formula; space group; case; functional; remark; formation energy with Fermi level in mid gap [eV]
BaP3; C2/m; Zn on P's site, in the growth that favours it most; ML-r²SCAN with HSE06 band edges; further charges may be stable; 1.24